Approximate values: calculated results with some random noise added.

For a pair made of Al-site Ti and Al-site Y (Ti_Al–Y_Al) in α-aluminium oxide (R-3c), approximate HSE gives the transition level above valence band (+1/0) as 3.77 eV.
Property: transition level above valence band (-2/-3); system: an Al vacancy (V_Al) in alpha-aluminium oxide (R-3c) (remark: v_Al can rearrange into a lower defect); approximate PBE0 value: about 2.66 eV.
The value we adopt for the approximate r²SCAN transition level above valence band (0/-1) of a pair made of Al-site Li and the H interstitial (Li_Al–Hᵢ) in wurtzite aluminium nitride is 0.95 eV.
The transition level above valence band (+1/0) that approximate r²SCAN assigns to a pair made of a Ga-on-As antisite defect and Ga-site In (Ga_As–In_Ga) in zinc-blende gallium(III) arsenide (F-43m) is about 0.0 eV.
The transition level above valence band (0/-1) that approximate r²SCAN assigns to a pair made of P on a lattice site and P on a lattice site (P_C–P_C) in cubic diamond (carbon) (remark: P_C–P_C(0) has rearranged away from the named sites; the host may rearrange around P_C–P_C(0); P_C–P_C(-1) has rearranged away from the named sites; the host may rearrange around P_C–P_C(-1)) is 2.85 eV.
The transition level above valence band (+1/0) for a pair made of Al-site Ca and Al-site Si (Ca_Al–Si_Al) in wurtzite aluminium nitride, according to approximate PBE0, is 0.65 eV.
Evaluating the transition level above valence band (+1/0) for a pair made of Ge on a lattice site and the Cu interstitial (Ge_Si–Cuᵢ) in diamond cubic elemental silicon (Fd-3m) with approximate r²SCAN gives 0.30 eV.
The value we adopt for the approximate PBE0 transition level above valence band (+2/+1) of Al on Y's site next to interstitial H in cubic Y2O3 (Ia-3) is 1.31 eV.
What does approximate PBE0 give for the transition level above valence band (+2/+1) of a pair made of Zr-site Ga and Zr-site Ti (Ga_Zr–Ti_Zr) in monoclinic zirconium oxide (remark: the host may rearrange around Ga_Zr–Ti_Zr(+1); the host may rearrange around Ga_Zr–Ti_Zr(+2))? 0.61 eV.
In approximate r²SCAN, the transition level above valence band (-1/-2) associated with the O–vacancy pair (O_C–V_C) in cubic diamond (carbon) is about 4.43 eV.
